# Estimates from a network trained on simulations for materials that may not exist (not simulated directly)

Calculations on Ni9Ge [P4/m] with ML-DFT-r2SCAN yield a predicted energy band gap of 0.00 eV.

Calculations on a-SiO2/(Lu,Ho)O_x/a-HfO2 (interlayer with Lu:Ho = 50:50 and 10.9×10¹⁴ cations cm⁻²) with ML-DFT-r2SCAN (remark: a learned potential made the glass; this method failed a lab check; the HfO2 is largely crystalline) yield a change in threshold voltage of -0.285 V.

With ML-DFT-r2SCAN, we obtain for Os4GeAs3 [Pm] a free-carrier plasma frequency of 3.18 eV.

Calculations on non-crystalline Si0.38B0.29Al0.17Bi0.16O1.69 with ML-r2SCAN+rVV10 (remark: a learned potential made the glass) yield a Young's modulus E of 51.0 GPa.